a-Ga11Se69Te20 | ML-r2SCAN+rVV10 (remark: a learned potential made the glass) | formation energy -0.1 eV/atom
Li2TiMn8O16 in No. 12, titanium vacancy (V_Ti) diffusion, ion charge: 1, path: the easiest | ML-HSE06 on a learned potential's paths | migration barrier 1.9 eV
Li8N2Te in I41md, Si on N's site | ML-HSE06 (remark: further charges may be stable) | transition level above valence band (0/-1) 2.1 eV
A15 Nb3Au(100) grown on orthorhombic CrB(111) | ML-r2SCAN+rVV10 (remark: this method failed a lab check) | work of separation 4.6 J/m²
Dy2CaTiO6 in P21/c | ML-PBE0 (remark: without LO-TO splitting) | highest zone-center phonon frequency 702 cm-1
Ga4Se3O in P63mc | ML-r2SCAN+rVV10 | mean electron effective mass 0.3 m_e
(100)-oriented Fe16Si31SbPd16 surface in No. 111 | ML-r2SCAN | surface energy 1.3 J/m2
Hf in No. 194, isolated Ni solute atom | ML-r2SCAN | heat of solution from its element 0.7 eV
a-SiO2/CrIn interface | ML-r2SCAN (remark: a learned potential made the glass; this method failed a lab check) | effective work function 4.2 eV
a-Si0.58Hf0.42O1.021N0.653 | ML-r2SCAN with HSE06's shift (remark: a learned potential made the glass; this method failed a lab check) | estimated Tauc gap 4.2 eV
Li3SeF in Pbcn | ML-HSE06 | estimated band gap 4.6 eV
Be4BPS4 in No. 31, sulfur-site fluorine, at the chemical potential limit most favorable to the defect | ML-r2SCAN with HSE06 band edges (remark: further charges may be stable) | formation energy with Fermi level in mid gap 2.2 eV